These calculated values have been blurred a little, so none is exact

crystal; symmetry; case; method; binding energy at E_F = the host's own trapped hole's level [eV]
β-Ga2O3; C2/m; nearest-neighbour pair of Fe at a site normally held by Ga and Ge on the Ga sublattice; approximate HSE06; -0.18